ML-HSE gives MgInBrCl2 [#11] a predicted Eg (direct) of 4.0 eV.
ML-r²SCAN gives TaCoRuAl [F-43m] a maximum spin moment within an atomic sphere of 1.4 Bohr magnetons.
ML-r²SCAN gives Sc4SiSe3 [I4/mmm] a product of resistivity and mean free path of 18 ×10⁻¹⁶ Ω m².
ML-r2SCAN+rVV10 gives La4SiAs2S [#10] a reflectivity (633 nm) of 31 %.
ML-r²SCAN gives SrIrO3 [#15] a ρλ along the most favorable axis of 24 ×10⁻¹⁶ Ω m².
ML-r2SCAN with spin–orbit coupling predicts that TaPNCl7 [P21/c] has a conduction band spin splitting parameter αc of 0.000 eV Å.
ML-r²SCAN predicts that Pt2PbZn2 [#63] has a ρ of 13 g/cm^3.
ML-r2SCAN+rVV10 and r2SCAN predicts that Sr2MgBiP [#36] has a max. polar LO freq. of 313 cm^-1.